Machine-learning estimates, not calculations

When an Imm2 Cu2GeTe3(121)/Cmcm YSi(111) junction is calculated with ML-estimated r²SCAN+rVV10, the work of separation is 1.45 J/m².